# Output of a DFT surrogate for known or invented materials

When K2TlBiF6 (space group R3) is calculated with ML-r2SCAN and HSE06, the high-frequency dielectric constant ε$_{∞}$ is 2.5.
When Fe7 Li1 Mo2 O18 Sm2 (space group No. 2) is calculated with ML-DFT-r2SCAN, the high-frequency dielectric constant ε$_{∞}$ is 7.2.
When ordered Ba$_{0.8}$Sr$_{0.2}$Te (space group No. 166) is calculated with ML-r2SCAN and r2SCAN+rVV10, the high-frequency dielectric constant ε$_{∞}$ is 5.4.
We ran ML-DFT-HSE06 on Cu3 F2 O6 S2 (space group No. 12) and found that its high-frequency dielectric constant ε$_{∞}$ is 3.0.
We ran ML-DFT-r2SCAN on In2 O5 Ra3 Se1 (space group No. 1) and found that its high-frequency dielectric constant ε$_{∞}$ is 4.6.
We ran ML-r2SCAN+U and HSE06 on Nb2 O5 P1 (space group No. 55) and found that its high-frequency dielectric constant ε$_{∞}$ is 5.9.
When F6 La1 Np1 (space group No. 44) is calculated with ML-DFT-r2SCAN, the optical dielectric constant calculated with r2SCAN is 2.8.
When Ba1 Gd2 K2 O5 (space group No. 160) is calculated with ML-DFT-r2SCAN, the optical dielectric constant calculated with r2SCAN is 3.6.
We ran ML-DFT-r2SCAN on K3PO4 (space group P6222) and found that its high-frequency dielectric constant ε$_{∞}$ is 2.3.
We ran ML-DFT-HSE06 on Ba1 Cu1 O6 Se2 (space group No. 62) and found that its high-frequency dielectric constant ε$_{∞}$ is 3.3.
When O5 Rb3 Ta1 (space group No. 14) is calculated with ML-DFT-HSE06, the high-frequency dielectric constant ε$_{∞}$ is 2.5.
When La1 Mo3 Se10 Si1 (space group No. 31) is calculated with ML-DFT-r2SCAN, the optical dielectric constant calculated with r2SCAN is 11.